A fitted model's guesses for possibly hypothetical materials (not first-principles results)

With ML-r²SCAN, we obtain for the (010) B4BeC4Mg surface (space group Cm) an ionization potential of 4.66 eV. Calculations on the (111) full-Heusler AuBa2Sb surface with ML-r²SCAN+rVV10 yield an ionization potential of 2.95 eV. With ML-r²SCAN, we obtain for the (0001) surface of GaF (space group P31) an ionization potential of 4.96 eV. Calculations on the (10-10) ordered Mg3Al0.5Ga0.5As3 surface (space group P6_3/m) with ML-r²SCAN yield an ionization potential of 4.60 eV.